ML-DFT (r2SCAN) predicts that Sc5Ir2 (C2/c) has an incompressibility K of 94 GPa.
ML-DFT (r2SCAN) predicts that trigonal PdSeF₆ (P321, trigonal) has an incompressibility K of 22 GPa.
ML-DFT (r2SCAN) predicts that hexagonal SrMg₃Ga₃Si₃Ag₅ (P6/mmm, hexagonal) has an incompressibility K of 71 GPa.
ML-DFT (r2SCAN) predicts that hexagonal LaRh₃Ag₂ (P6/mmm, hexagonal) has an incompressibility K of 136 GPa.
ML-DFT (r2SCAN) gives tetragonal MgTi₃Zn₄ (I4/mmm, tetragonal) an incompressibility K of 102 GPa.
ML-DFT (r2SCAN) gives tetragonal Y₄GeAs₂S (I4̄m2, tetragonal) an incompressibility K of 81 GPa.
ML-DFT (r2SCAN) gives AlAgSnSe3 (Cmcm) an incompressibility K of 29 GPa.
ML-DFT (r2SCAN) predicts that orthorhombic LiSc₃GaNiGe₆ (Amm2, orthorhombic) has an incompressibility K of 86 GPa.
ML-DFT (r2SCAN) predicts that tetragonal NiGeLa₅ (P4/mmm, tetragonal) has an incompressibility K of 42 GPa.
ML-DFT (r2SCAN) predicts that tetragonal Ca₂Pb₂EuCu₃O₈ (P4/mmm, tetragonal) has an incompressibility K of 108 GPa.
ML-DFT (r2SCAN) gives La2MnNb2TcIr2 (Im-3) an incompressibility K of 136 GPa.
ML-DFT (r2SCAN) gives rhombohedral BaRu₂Zn (R3̄m, rhombohedral) an incompressibility K of 67 GPa.